Estimates from a network trained on simulations for possibly hypothetical materials (not calculations)

Within ML-r2SCAN meta-GGA, NbMo2N3 (P-6m2, #187) is found to have a shear modulus G of 212 GPa.
Within ML-r2SCAN meta-GGA, Ni3PdGe4 (R-3m) is found to have an unscreened plasma frequency of 5.60 eV.
Within ML-r2SCAN meta-GGA, LiAg2Zn (Fm-3m, #225) is found to have an unscreened plasma frequency of 8.74 eV.
K0.5Ag0.5TaO3/CaSnO3 on SrSnO3(001) was studied in an ML model of a dielectric-dependent hybrid with spin–orbit coupling (remark: this method failed a lab check), where its valence band discontinuity ΔEv (positive if higher in the first layer) equals 0.84 eV.
Mg3Fe7PdF24 (R-3) was studied in ML-HSE06 hybrid DFT, where its estimated band gap equals 1.62 eV.
Within ML-r2SCAN meta-GGA, a-AlInSnGaOx (Al:In:Sn:Ga = 30:30:24:16) (remark: a learned potential made the glass) is found to have a dielectric constant κ (static) of 12.9.
RbAg3Sn2Hg2O8 (P1, #1) was studied in ML-HSE06 with spin–orbit coupling, where its hole effective mass mh* equals 1.98 m_0.
LaSr3As3 (R-3) (at 300 K) was studied in ML-r2SCAN+rVV10, where its lattice thermal conductivity κ_pure of isotopically pure material equals 1.76 W/mK.
ZrZn2 on AlGaN2(000-1) was studied in ML-r2SCAN with HSE06 band edges (remark: this method failed a lab check), where its Schottky barrier Φn equals 1.84 eV.
the Ni(111)/1L-WSe2 contact was studied in ML-r2SCAN+rVV10, where its work per unit area to rigidly separate the interface equals 1.07 J m⁻².
Within ML-r2SCAN+rVV10, the (0001) face of KPtSb2 (R3m, #160) is found to have a surface energy σ of 0.42 J m⁻².
Cs2BaCe2O6 (I4/mmm, #139) was studied in ML-r2SCAN meta-GGA, where its estimated band gap equals 2.33 eV.